Estimated by a model fitted to DFT

The Mo_B-Ni_B complex in c-BN was studied in ML-estimated HSE06 (remark: shallow levels aren't counted), where its transition level above valence band (-2/-3) equals 5.78 eV.

Within estimated HSE06, the Ga_Si-Mn_i complex in Si2N2O [Cmc21] (remark: shallow levels aren't counted) is found to have a transition level above valence band (+2/+1) of 0.84 eV.

Within ML-HSE06, B on Zn's site next to interstitial Cl in wurtzite ZnO [P63mc] is found to have a binding energy (positive if they attract) (Fermi level at the valence band's top) of 0 eV.

Within ML-estimated HSE06, a vacancy of Al next to a vacancy of Al in α-Al2O3 [R-3c] (remark: shallow levels aren't counted) is found to have a transition level above valence band (-3/-4) of 2.39 eV.

The Ti_C-C_i complex in 4H-SiC was studied in ML-predicted HSE06 (remark: shallow levels aren't counted), where its transition level above valence band (+4/+3) equals 0.4 eV.

C on O's site next to Zn on Hf's site in HfZrO4 [Pc] (an ordered alloy) was studied in ML-predicted HSE06, where its binding energy (positive if they attract) (between neutral defects) equals 6.19 eV.

Within estimated r2SCAN, S migration by the interstitial mechanism in YF3 [Pnma] (orthorhombic, charge +2) is found to have a migration barrier of 1.23 eV.

Ca on Hf's site next to P on O's site in monoclinic HfO2 [P21/c] was studied in ML-predicted HSE06, where its binding energy (positive if they attract) (Ca_Hf(0) + P_O(+5) → Ca_Hf–P_O(+5)) equals 3.25 eV.

Within ML-estimated r2SCAN, vacancy-assisted diffusion of substitutional lanthanum on magnesium sites in rock-salt MgO (-1 charge state) is found to have a migration barrier of 2.99 eV.

Within ML-estimated HSE06, interstitial Be next to interstitial N in wurtzite GaN [P63mc] (remark: shallow levels aren't counted) is found to have a transition level above valence band (+3/+2) of 0.14 eV.

Migration of the molybdenum interstitial in rutile GeO2 (+6 charge state) was studied in ML-predicted r2SCAN, where its migration barrier equals 1.74 eV.

Within surrogate HSE06, migration of the strontium interstitial in bixbyite In2O3 (+2 charge state) is found to have a migration barrier of 1.73 eV.

The Cl_S-F_S complex in 2H-MoS2 [P63/mmc] was studied in estimated HSE06, where its binding energy (positive if they attract) (Cl_S(0) + F_S(0) → Cl_S–F_S(0)) equals 0.49 eV.

The H_i-H_i complex in zinc-blende GaAs was studied in estimated HSE06, where its binding energy (positive if they attract) (H_i(-1) + H_i(+1) → H_i–H_i(0)) equals 1.89 eV.

Within ML-estimated HSE06, O on S's site next to P on S's site in 2H-WS2 [P63/mmc] (remark: shallow levels aren't counted) is found to have a transition level above valence band (0/-1) of 0.12 eV.

Within ML-predicted HSE06, the B_Si-Hf_Si complex in α-quartz SiO2 [P3221] (remark: shallow levels aren't counted) is found to have a transition level above valence band (+1/0) of 0.33 eV.